- Zn3Bi (I4/mmm): ML-r2SCAN ħω_p,min 7.31 eV
- BaMnN2 (Cmce): ML-r2SCAN ħω_p,min 0.40 eV
- Tm6SnBi2Te3 (C2/m): ML-r²SCAN+rVV10 ħω_p,min 3.83 eV
- CaMo2Ge2C (P4/mmm): ML-r2SCAN ħω_p,min 2.71 eV
- PtFe5Ga7 (Imm2): ML-r2SCAN ħω_p,min 2.66 eV
- PaC6 (P63/mmc): ML-r2SCAN ħω_p,min 4.27 eV
- Zr4CoZn (I422): ML-r2SCAN ħω_p,min 2.17 eV
- Sc4Ni3Ga16 (P4/mmm): ML-r2SCAN ħω_p,min 2.33 eV
- Y3Ag (Pnma): ML-r2SCAN ħω_p,min 1.06 eV
- ErPd2Pt (R-3m): ML-r2SCAN ħω_p,min 3.28 eV
- LaSc2Ag2In2 (R-3m): ML-r2SCAN ħω_p,min 1.87 eV
- La8Ga (I4/mmm): ML-r2SCAN ħω_p,min 3.01 eV
- Ti6Pd5Cu (Immm): ML-r2SCAN ħω_p,min 4.12 eV
- Sr2NiAl6Ga (R3m): ML-r2SCAN ħω_p,min 3.04 eV
- Mg2UAl2B2OsRu2 (I-4m2): ML-r2SCAN ħω_p,min 1.10 eV
- BaIr2O5 (Imma): ML-r2SCAN ħω_p,min 0.80 eV
- Sn2Al5Zn12 (R-3m): ML-r2SCAN ħω_p,min 4.98 eV
- Ca4La2As3O2 (I4/mmm): ML-r2SCAN ħω_p,min 0.09 eV
- Sc3Te2S2 (C2/m): ML-r2SCAN ħω_p,min 2.27 eV
- CrMn3Ba4 (I4/mmm): ML-r2SCAN ħω_p,min 1.13 eV
- Ti2GaLa (R-3m): ML-r2SCAN ħω_p,min 2.02 eV
- Mg2ZnCr3Se8 (R-3m): ML-r2SCAN ħω_p,min 1.18 eV
- Er2Mg3Ru (P4/mmm): ML-r2SCAN ħω_p,min 4.40 eV
- Ru4Ni (Fmmm): ML-r2SCAN ħω_p,min 5.08 eV